film of PdTe on AlGaN<sub>2</sub>(0001) / ML-r2SCAN meta-GGA / interfacial energy 1.4 J m⁻²
film of LaGe on CdSe(000-1) / ML-r2SCAN meta-GGA / interfacial energy -1.5 J m⁻²
film of ErPt<sub>3</sub> on ZnSe(110) / ML-r2SCAN meta-GGA / interfacial energy 0.5 J m⁻²
film of TiC on CdTe(001) / ML-r2SCAN meta-GGA / interfacial energy 0.9 J m⁻²
film of NiP<sub>3</sub> on Ga<sub>2</sub>AsSb(001) / ML-r2SCAN meta-GGA / interfacial energy 0.7 J m⁻²
film of RuO<sub>2</sub> on ZnSe(110) / ML-r2SCAN meta-GGA / interfacial energy -0.1 J m⁻²
film of Re on β-Ga<sub>2</sub>O<sub>3</sub>(100) / ML-r2SCAN meta-GGA / interfacial energy 2.4 J m⁻²
film of PtSi on InAs(110) / ML-r2SCAN meta-GGA / interfacial energy 0.7 J m⁻²